Estimates, from a fitted model

# ML-estimated atomic volume [Å³]; ML-estimated ΔH_f [eV/at.]
Np3Mo3Se8: 22.1, -1.14
Si12Ni4U: 14.25, -0.37
As2PrU (P4/nmm, No. 129): 25.6, -1.38
Ra2LiF6: 15.76, -3.66
NdThBr4: 31.3, -1.95
Cs2ThP2O8: 17.75, -3.04
Ba2HoNbCe0.0036Pu0.0144O6.04: 15.03, -3.44
Ce5Th2Br9: 32.1, -1.88